Machine-learning estimates, not calculations

[estimated HSE06] hexagonal GaN, nearest-neighbour pair of Ge occupying one Ga site and a single Be interstitial: binding energy for Ge_Ga(+1) + Be_i(+2) → Ge_Ga–Be_i(+3) = -1.04 eV
[ML-estimated HSE06] 2H-WSe2 (P63/mmc), Ti on W's site next to Zn on W's site: defect-pair binding energy for Ti_W(-1) + Zn_W(0) → Ti_W–Zn_W(-1) = 0.51 eV
[surrogate HSE06] diamond-cubic Ge (Fd-3m), one Co atom in an interstitial position and an interstitial O atom on neighbouring sites: binding energy of the complex formed via Co_i(+1) + O_i(0) → Co_i–O_i(+1) = 0.35 eV
[ML-HSE06] monoclinic ZrO2, La_Zr-Na_Zr complex: energy released by the reaction La_Zr(-1) + Na_Zr(-1) → La_Zr–Na_Zr(-2) = 0.53 eV
[ML-HSE06] wurtzite BeO (P63mc), S on the O sublattice immediately neighbouring the Ge_Be substitutional defect: binding energy, neutral complex from neutral partners = 0.99 eV
[ML-HSE06] α-quartz SiO2 (P3221), Fe_Si substitution paired with substitutional Mg on the Si sublattice: reaction energy gain for Fe_Si(-1) + Mg_Si(-2) → Fe_Si–Mg_Si(-3) = -1.89 eV
[ML-predicted HSE06] wurtzite AlN, first-neighbour pair formed by interstitial O and Re on the Al sublattice: energy gain upon Re_Al(+1) + O_i(-2) → Re_Al–O_i(-1) = 1.98 eV
[estimated HSE06] zinc-blende ZnTe, interstitial Na beside a V_Zn vacancy: neutral binding energy = 2.59 eV